# Estimates from a network trained on simulations for possibly hypothetical materials (not calculations)

ML-DD-RSH-CAM run on Ca2SnTiAs4 in I-4, arsenic vacancy (remark: further charges may be stable) finished: transition level ε(0/1+) measured from the VBM = 0.90 eV
ML-HSE06 with spin–orbit coupling run on In0.625Al0.3125Ga0.0625P/Al0.625Ga0.375As0.375Sb0.625 heterojunction, (001) orientation, at the in-plane lattice constant of InP (remark: this method failed a lab check) finished: conduction band offset of Al0.625Ga0.375As0.375Sb0.625 with respect to In0.625Al0.3125Ga0.0625P = 0.35 eV
ML-r²SCAN+rVV10 run on amorphous (TeO2)0.837(Ta2O5)0.163 (remark: a learned potential made the glass) finished: Young modulus = 57 GPa
ML-r²SCAN run on V gate electrode on SiO2 (remark: a learned potential made the glass) finished: work of separation with slabs frozen at the interface geometry = 2.70 J/m²
ML-r²SCAN run on Y6Sc6TcNiP4 in P-62m finished: shear modulus G = 47.5 GPa
ML-r²SCAN with hybrid band edges run on film of B0.8Tm0.2O1.5 on GaN (remark: a learned potential made the glass; this method failed a lab check; 4f levels left out) finished: ΔE_c (B0.8Tm0.2O1.5 minus GaN) = 3.85 eV
ML-HSE run on HoZn3P3 in P6_3/mmc finished: ε_∞ = 10.7
ML-r²SCAN with HSE06's shift run on amorphous (SiO2)0.678(TiO2)0.23(Na2O)0.093 (remark: a learned potential made the glass; this method failed a lab check) finished: predicted Tauc bandgap E_g = 4.71 eV
ML-HSE06 with spin–orbit coupling run on ZnxCd1−xSe (x = 0.3125)/AlAs heterojunction, (001) orientation, at the in-plane lattice constant of InP (remark: this method failed a lab check) finished: valence band offset of Zn0.3125Cd0.6875Se with respect to AlAs = -0.49 eV
ML-r²SCAN+rVV10 run on hexagonal BN(0001) covered by TiSi(210), fit 2 (remark: this method failed a lab check) finished: W_sep = 0.38 J/m²
ML-HSE run on CaHf3Cd2O9 in P3m1, (11-22)-oriented surface, from the bulk band edges finished: IP = 6.83 eV
ML-r²SCAN+rVV10 run on amorphous B71N29 (at.%, ρ = 2.565 g/cm³) (remark: a learned potential made the glass) finished: Young modulus = 351 GPa
ML-r²SCAN+rVV10 run on Cd2PAt in I-42d, (101)-oriented surface finished: surface energy per unit area = 0.42 J/m²
ML-r²SCAN+rVV10 run on USiI in P4/nmm, neutral silicon vacancy, Si-rich finished: ΔE_f = 1.92 eV
ML-r²SCAN+rVV10 with HSE06 band edges run on ML WSSe (S side down) contacted by Ag(111) (remark: this method failed a lab check) finished: Schottky barrier Φ_n = 0.33 eV
ML-r²SCAN run on Cs4V2O3(SO4)4 in P-1, at T = 300 K finished: lattice thermal conductivity κ_l in the absence of isotopic disorder = 0.53 W/(m·K)
ML-r²SCAN+rVV10 run on amorphous As55Te24Se21 (at.%) (remark: a learned potential made the glass) finished: ΔE_form = 0.08 eV/atom
ML-r²SCAN run on amorphous Hf86Zr14 oxynitride with 18% N (remark: a learned potential made the glass) finished: dielectric constant κ (static) = 22.3
ML-r²SCAN run on YBi7In8O24 in P1, (100)-oriented surface finished: IP = 5.83 eV
ML-r²SCAN run on Rb2Te3O7 in P-1 finished: enthalpy of formation = -1.37 eV/atom
ML-r²SCAN run on crystalline Tc3TaC4 gate electrode on Al2O3 (remark: a learned potential made the glass; this method failed a lab check) finished: EWF = 4.21 eV
ML-r²SCAN+rVV10 run on Y7RuI12 in R-3 finished: compression modulus = 21.8 GPa
ML-r²SCAN run on amorphous Cu70Hf16Zr14 (at.%) (remark: a learned potential made the glass; the modulus is about 15% above a fully relaxed glass's) finished: Young modulus = 93 GPa
ML-r²SCAN+rVV10 run on cubic ZrO2(111) covered by ZnWO4(010) (remark: this method failed a lab check) finished: W_sep = 1.21 J/m²
ML-r²SCAN run on RbMgAlF6 in Imma, temperature: 300 finished: r2SCAN-BTE orientationally averaged lattice thermal conductivity at 300 K in the isotopically pure limit = 2.17 W/(m·K)
ML-r²SCAN run on Cu2FeAlC in P4/mmm, (001) surface finished: CH3 adsorption energy (r2SCAN) = 0.27 eV
ML-r²SCAN+rVV10 run on Cd4Al6Te13 in I-43m finished: shear modulus G = 16.6 GPa
ML-r²SCAN run on NbGa3 on AlP(001) finished: γ_int = 1.19 J/m²
ML-HSE run on Mn3Ga2B2CN in Pnma finished: predicted band gap = 0.00 eV
ML-r²SCAN+rVV10 with HSE06 band edges run on ML antimonene contacted by Re(0001) (remark: this method failed a lab check) finished: Schottky barrier Φ_n = 0.76 eV
ML-HSE run on ZnGa3ON3 in P1, Cr on Zn's site (remark: further charges may be stable) finished: transition level ε(1−/0) measured from the VBM = 2.90 eV
ML-HSE06 with spin–orbit coupling run on InxGa1−xAs (x = 0.4375)/GaAs1−xSbx (x = 0.3125) heterojunction, (001) orientation, at the in-plane lattice constant of In0.375Al0.625As (remark: this method failed a lab check) finished: valence band offset of In0.4375Ga0.5625As with respect to GaAs0.6875Sb0.3125 = -0.29 eV